yeah CaTi3.88Hf0.12Cu3O12 (Im-3, #204) has an ML-estimated direct band gap of 2.27 electron-volts
Al1.7Fe0.3O3 has an ML-estimated minimum direct gap of 3.74 eV at room temperature.